Machine-learning estimates, not calculations

At the ML-r²SCAN+rVV10 level, a fcc Ni(100)/monoclinic In2Ge2O7(110) stack (remark: this method failed a lab check: work of separation) shows a work of separation of 1.84 J/m².
At the ML-r²SCAN+rVV10 level, P-421m BaS3(100) on P42/ncm AuI(001) shows a work of separation of 0.25 J/m².
At the ML-r²SCAN+rVV10 level, a cubic ZnAl2O4(110)/cubic BaSnO3(110) stack shows a work of separation of 3.04 J/m².
According to ML-r²SCAN+rVV10, a rhombohedral Ti5Al2C3(0001)/hexagonal TaB2(0001) stack has a work of separation of 7.21 J/m².
At the ML-r²SCAN+rVV10 level, an orthorhombic ScSi(001)/cubic GaP(100) stack (remark: this method failed a lab check: work of separation) shows a work of separation of 2.09 J/m².
According to ML-r²SCAN+rVV10, a cubic TiRu(111)/hexagonal TiB2(0001) stack has a work of separation of 5.23 J/m².
At the ML-r²SCAN+rVV10 level, a cubic LaPd3(111)/orthorhombic W2C(101) stack shows a work of separation of 3.07 J/m².
At the ML-r²SCAN+rVV10 level, a rhombohedral NdAlO3(10-14)/cubic TiPtSn(110) stack shows a work of separation of 1.79 J/m².